{"compound": "monoclinic ScNbO₄(110) covered by orthorhombic InS(010)", "method": "ML-r2SCAN+rVV10 with HSE06 band edges", "valence band offset (InS relative to ScNbO₄) [eV]": 2.53}
{"compound": "cubic MgO(100) covered by orthorhombic Sr₃P₄(110)", "method": "ML-r2SCAN+rVV10 with HSE06 band edges", "valence band offset (Sr₃P₄ relative to MgO) [eV]": 2.86}